Estimated by a model fitted to DFT

formula & functional & remark & work of separation [J m-2] \\
\hline
Hf₃Si₂(100)/cubic C(100) interface & ML-estimated r²SCAN+rVV10 & this method failed a lab check: work of separation & 4.76 \\
Ni₃Si(111)/VNi₃(112) interface & ML-estimated r²SCAN+rVV10 & - & 5.26 \\
MgAu(110)/BeF₂(10-11) interface & ML-estimated r²SCAN+rVV10 & this method failed a lab check: work of separation & 0.68 \\
TiO2-terminated SrTiO₃(001)/CuPd(110) interface & ML-estimated r²SCAN+rVV10 & this method failed a lab check: a work of adhesion's change between two substrates & 1.33 \\
AlB2-type YSi₂(11-20)/VFeSb(100) interface & ML-estimated r²SCAN+rVV10 & this method failed a lab check: work of separation & 1.98 \\
I4/mcm Ta2Ni(110) on Pm-3n Nb3Sn(111) & ML-estimated r²SCAN+rVV10 & - & 4.54 \\
Ti₃SiC₂(10-12)/InAs(100) interface & ML-estimated r²SCAN+rVV10 & this method failed a lab check: work of separation & 1.82 \\
Nb₂O₅(100)/Ce(001) interface & ML-estimated r²SCAN+rVV10 & this method failed a lab check: a work of adhesion's change between two substrates & 2.48 \\
Ca₂Nb₂O₇(110)/LiCl(100) interface & ML-estimated r²SCAN+rVV10 & - & 0.54 \\
PtAl(110)/TiAl₃(001) interface & ML-estimated r²SCAN+rVV10 & - & 3.58 \\
Nb₂C(100)/YCu₅(10-10) interface & ML-estimated r²SCAN+rVV10 & - & 3.46 \\
Hf(10-11)/Mg(10-11) interface & ML-estimated r²SCAN+rVV10 & - & 2.76 \\
Ti₂AlN(0001)/RuGa₂(001) interface & ML-estimated r²SCAN+rVV10 & this method failed a lab check: work of separation & 4.5 \\
Im-3m Fe(100) on Amm2 BaTiO3(100) & ML-estimated r²SCAN+rVV10 & this method failed a lab check: work of separation & 3.21 \\
P63/mmc Zr(0001) on P63mc GaN(0001)B & ML-estimated r²SCAN+rVV10 & this method failed a lab check: work of separation & 4.17 \\
P6/mmm VB2(10-11) on Pnma MoO3(100) & ML-estimated r²SCAN+rVV10 & this method failed a lab check: work of separation & 1.13 \\
rhombohedral Ga₂O₃(01-12)/BeS(110) interface & ML-estimated r²SCAN+rVV10 & - & 1.6 \\
CuGaTe₂(110)/BeSe(110) interface & ML-estimated r²SCAN+rVV10 & - & 0.2 \\
Im-3m Mo(110) on R-3c Ni3C(01-12) & ML-estimated r²SCAN+rVV10 & - & 5.02 \\
Fd-3m ScNi2(111) on P4/mbm YB4(100) & ML-estimated r²SCAN+rVV10 & - & 3.4 \\
Pnnm Ti2Se(100) on P-3m1 CaZn2As2(0001) & ML-estimated r²SCAN+rVV10 & this method failed a lab check: work of separation & 1.91 \\
Pnma Co2Si(101) on Fm-3m Pt(100) & ML-estimated r²SCAN+rVV10 & - & 4.77 \\
Cs₂PtCl₆(111)/CaCd₂P₂(0001) interface & ML-estimated r²SCAN+rVV10 & - & 0.5 \\
I4/mmm NbPd3(101) on P2/c ZnWO4(110) & ML-estimated r²SCAN+rVV10 & this method failed a lab check: work of separation & 2.83 \\
NaBr(100)/BeS(100) interface & ML-estimated r²SCAN+rVV10 & - & 0.43 \\
OsB₂(210)/Re(0001) interface & ML-estimated r²SCAN+rVV10 & this method has passed no lab check, and failed one on pairs that react & 4.27 \\
YIr₂(100)/MgCu₂(100) interface & ML-estimated r²SCAN+rVV10 & - & 2.97 \\
SrHg(110)/Ga₂AsP(112) [zincblende (110)] interface & ML-estimated r²SCAN+rVV10 & this method failed a lab check: work of separation & 1.5 \\
Y₂C₃(100)/Ta₂B(001) interface & ML-estimated r²SCAN+rVV10 & - & 3.4 \\
Lu(0001)/Zr₂N₂S(0001) interface & ML-estimated r²SCAN+rVV10 & this method failed a lab check: work of separation & 3.56 \\
Ti₃SiC₂(10-12)/fcc Co(110) interface & ML-estimated r²SCAN+rVV10 & - & 3.65 \\
TiRu(100)/Mg(0001) interface & ML-estimated r²SCAN+rVV10 & - & 3.35 \\